ML-r²SCAN gives the (021) surface of Pb3S2Cl2 [C2/m] an E_surf of 0.19 J m⁻².

ML-r2SCAN+rVV10 predicts that La4FeAl (211) [No. 2] has an E_surf of 0.92 J m⁻².

ML-r2SCAN+rVV10 gives Ho6CuAs2 [No. 189] a bulk modulus K of 72 GPa.

ML-HSE06 + spin-orbit coupling gives the In0.75Ga0.25As0.5625P0.4375/Zn0.6875Cd0.3125Se0.5625Te0.4375 interface, (001) orientation, at the in-plane lattice constant of GaAs (remark: this method failed a lab check) a conduction-band offset (second layer minus the first layer) of 0.52 eV.

ML-r²SCAN gives Ba and Nb on each other's sites in Ba8Ti3Nb4O24 [P3m1] (charge: 0) an E_f (close antisite pair) of 4.35 eV.

ML-r2SCAN with HSE06 band edges predicts that Ge on As's site in AgMgAsO4 [I-4] (remark: further charges may be stable) has a (-1/0) defect level above the top of the valence band of 1.79 eV.

ML-HSE06 + spin-orbit coupling predicts that the Cd0.4375Hg0.5625Te/Cd0.6875Mg0.3125S0.25Te0.75 interface, (001) orientation, at the in-plane lattice constant of CdTe (remark: this method failed a lab check) has a conduction-band offset (second layer minus the first layer) of 0.71 eV.

ML-r²SCAN predicts that Rh3Al16 [No. 68] has a predicted E_gap of 0.00 eV.

ML-r²SCAN gives amorphous Ge21As26Se53 (remark: a learned potential made the glass) an εs of 10.4.

ML-r²SCAN predicts that VPt12Al3 [C2] has a formation energy per atom of -0.66 eV/atom.

ML-r2SCAN+rVV10 predicts that amorphous O67Ta33 (ρ = 2.252 g/cm³) (remark: a learned potential made the glass) has a Young's modulus of 115 GPa.

ML-r²SCAN gives Rb3La2AuS4 (10-1) [No. 14] an IP of 3.36 eV.

ML-r²SCAN gives a neutral vanadium vacancy in V7Ir [No. 139] (vanadium-rich environment) a defect formation energy of 3.04 eV.

ML-r²SCAN gives Ba2CuMoO6 [Cmc21] an electron band mass of 5.6 m_e.

ML-r²SCAN predicts that SrSe2O5 [No. 60] (T/K = 300) has a monoisotopic lattice thermal conductivity of 1.03 W m-1 K-1.

ML-r2SCAN+rVV10 with HSE06 band edges gives Pt(111) on MgO(001) (rock salt structure) a φBn of 4.45 eV.

ML-r2SCAN+rVV10 gives Al(001) bonded to quartz-type SiO2(0001) (remark: this method failed a lab check) an ideal work of separation of 0.21 J m⁻².

ML-r²SCAN gives Sr3GeO5 [No. 130] (T/K = 300) a monoisotopic lattice thermal conductivity of 1.88 W m-1 K-1.

ML-r²SCAN gives amorphous Co60B29C5Ta6 (remark: a learned potential made the glass; the modulus is about 15% above a fully relaxed glass's) a Young's modulus of 214 GPa.

ML-HSE predicts that TlIn2YSe4 [No. 23] has a predicted E_gap of 0.69 eV.

ML-r²SCAN predicts that the crystalline IrNb/a-Al2O3 interface (remark: a learned potential made the glass) has a work per unit area to separate the interface without relaxation of 3.34 J m⁻².

ML-HSE06+D3 predicts that CaF3 [P-31c] has a predicted E_gap of 4.10 eV.

ML-r2SCAN+rVV10 predicts that amorphous Zr70H30 (ρ = 2.023 g/cm³) (remark: a learned potential made the glass) has a formation energy per atom of -0.23 eV/atom.

ML-r2SCAN with HSE06 band edges gives gold substituting for tantalum in LuTaO4 [No. 13] (remark: further charges may be stable) a (0/+1) defect level above the top of the valence band of 1.26 eV.

ML-HSE gives SrTa2Sb2O9 (10-10) [No. 155] (from the bulk band edges) an IP of 7.30 eV.

ML-r²SCAN predicts that amorphous 63.9La2O3–29.5TiO2–6.6SiO2 (mol%) (remark: a learned potential made the glass) has an εs of 24.7.

ML-r²SCAN gives Y/Mg site exchange in MgY2O4 [No. 227] (charge: 0) an E_f (close antisite pair) of 0.99 eV.

ML-HSE06 + spin-orbit coupling predicts that the GaAs/Ga0.9375Al0.0625As interface, (001) orientation, at the in-plane lattice constant of Sn (remark: this method failed a lab check) has a conduction-band offset (second layer minus the first layer) of 0.06 eV.

ML-r2SCANh gives Sr3Ca3Cd3Ga14O30 [No. 19] a total (electronic + ionic) dielectric constant of 12.0.

ML-r²SCAN gives TiIr3 [Pm-3m] an average linear thermal expansion coefficient at 300 K of 7.2 10⁻⁶/K.

ML-r²SCAN predicts that SrCuGaP2 [No. 14] has an optical dielectric constant of 11.2.

ML-r²SCAN predicts that YAgOS [No. 129] has a shear modulus G of 39.1 GPa.